Surrogate-model predictions

compound & functional & remark & result \\
\hline
V3S(100) [I-42m] on an ErAs(100) [Fm-3m] substrate & ML-predicted r²SCAN+rVV10 & - & separation work 2.3 J/m² \\
Fe3O4(100) [Fd-3m] on a ScNi2(111) [Fd-3m] substrate & ML-predicted r²SCAN+rVV10 & - & separation work 2.8 J/m² \\
La(001) deposited on Al-terminated V2AlC(0001) & ML-predicted r²SCAN+rVV10 & this method has passed no lab check, and failed one on pairs that react & ideal work of separation (W_sep) 2.2 J/m² \\
NiGe(001) [Pnma] on a Co2FeAl(111) [Fm-3m] substrate & ML-predicted r²SCAN+rVV10 & - & separation work 3.8 J/m² \\
P-42m AgIn5Se8(001) on I4/m Ba2CaWO6(001) & ML-predicted r²SCAN+rVV10 & - & separation work 0.6 J/m² \\
AlGaAs2(100) [P-4m2] [zincblende (110)] on a CsCl(110) [Pm-3m] substrate & ML-predicted r²SCAN+rVV10 & - & separation work 0.4 J/m² \\
CaZrO3(100) [Pnma] on a Na2S(110) [Fm-3m] substrate & ML-predicted r²SCAN+rVV10 & - & separation work 0.8 J/m² \\
Pd(110) [Fm-3m] on a ZrSe3(101) [P2_1/m] substrate & ML-predicted r²SCAN+rVV10 & this method failed a lab check: work of separation & separation work 2.2 J/m² \\
P4/nmm PrOI(001) on I41/amd TiO2(101) & ML-predicted r²SCAN+rVV10 & - & separation work 0.2 J/m² \\
TlCl(110) [Pm-3m] on a Sr2PdO3(001) [Immm] substrate & ML-predicted r²SCAN+rVV10 & - & separation work 0.5 J/m² \\
PtAl(111) [P2_13] on a FePd(101) [P4/mmm] substrate & ML-predicted r²SCAN+rVV10 & - & separation work 3.4 J/m² \\
Ca(111) [Fm-3m] on a RbSmS2(11-20) [R-3m] substrate & ML-predicted r²SCAN+rVV10 & this method failed a lab check: work of separation & separation work 1.2 J/m² \\
Ti2AlC(0001) [P6_3/mmc] on a Nb3Ge(110) [Pm-3n] substrate & ML-predicted r²SCAN+rVV10 & - & separation work 4.2 J/m² \\
Pt(001) deposited on WSi2(001) & ML-predicted r²SCAN+rVV10 & this method has passed no lab check, and failed one on pairs that react & ideal work of separation (W_sep) 5.2 J/m² \\
HoTl(111) [Pm-3m] on a CaCd2As2(0001) [P-3m1] substrate & ML-predicted r²SCAN+rVV10 & this method failed a lab check: work of separation & separation work 1.6 J/m² \\
Co2MnSn(100) [Fm-3m] on a Ho(0001) [P6_3/mmc] substrate & ML-predicted r²SCAN+rVV10 & - & separation work 3.9 J/m² \\
Pnma Pd3B(001) on Fd-3m TiW(110) [bcc (110)] & ML-predicted r²SCAN+rVV10 & - & separation work 4.4 J/m² \\
BeO2H2(001) [P2_12_12_1] on an YOF(0001) [R-3m] substrate & ML-predicted r²SCAN+rVV10 & - & separation work 0.6 J/m² \\
VNi3(101) [I4/mmm] on a CuAu(110) [P4/mmm] substrate & ML-predicted r²SCAN+rVV10 & - & separation work 3.9 J/m² \\
Ta2AlC(0001) [P6_3/mmc] on an Ag3Sn(100) [Pmmn] substrate & ML-predicted r²SCAN+rVV10 & - & separation work 3.7 J/m² \\
ZnSe(110) [F-43m] on a PdF4(110) [Fdd2] substrate & ML-predicted r²SCAN+rVV10 & - & separation work 1.6 J/m² \\
Rh2P(110) [Fm-3m] on a W(111) [Im-3m] substrate & ML-predicted r²SCAN+rVV10 & - & separation work 4.5 J/m² \\
TiB(001) [Pnma] on a LaPd3(100) [Pm-3m] substrate & ML-predicted r²SCAN+rVV10 & - & separation work 4.6 J/m² \\
InTe(100) [Fm-3m] on a Ba2PbO4(001) [I4/mmm] substrate & ML-predicted r²SCAN+rVV10 & this method failed a lab check: work of separation & separation work 1.1 J/m² \\